Estimates, from a fitted model

# ML-estimated refractive index; ML-estimated hardness [GPa]; ML-estimated volume per atom [Å³/atom]
F3I | 1.69, 1.65, 17.30
Br13GaSb2Te | 2.22, 0.73, 35.0
Ca2CuO7Si2 | 1.69, 8.0, 12.87
RbCaLaF6 | 1.46, 2.03, 16.05
CdCsI3 | 1.98, 0.57, 42.2
Bi2Ca3Ge3O12 | 1.94, 5.2, 14.14
Zn0.71Mg0.29ZrO3 | 2.04, 10.5, 11.62
K2Mn2O12Se3 | 1.68, 2.66, 14.80
Rb2Sr2S3O12 | 1.56, 1.87, 15.27
C0.95N0.05 | 2.42, 37.0, 9.03
H6Li2O6Ti [P-3, #147] | 1.70, 1.72, 8.33
Ba3Cr2(SiO4)3 | 1.83, 10.1, 13.69
Cs5ZnCdH9 | 1.75, 1.53, 23.6
Dy2.98Gd0.02GaO6 | 1.95, 9.4, 13.47
C2MgO2 | 1.74, 5.6, 10.83
Na6Si6B2MoO21 | 1.61, 5.5, 12.27
CaCl3Rb | 1.58, 0.436, 30.3
As2BeSi | 3.16, 9.9, 18.75
CsTiPO5 [Pna21] | 1.87, 6.3, 14.70
Al4GeO8 | 1.74, 14.5, 9.90
Ce2Cs7F17Mn2 | 1.51, 2.21, 20.4
Fe1.05Mn0.01Zr0.288Ge0.672H6O6 | 1.74, 2.63, 8.33
BiCl6Cs2Tl | 1.93, 0.64, 35.4
As4Bi6O20Zn | 2.16, 4.25, 13.99